ML-r²SCAN predicts that CrH8SN4O4 in P2/c, #13 has a conduction-band effective mass of 11.5 m₀.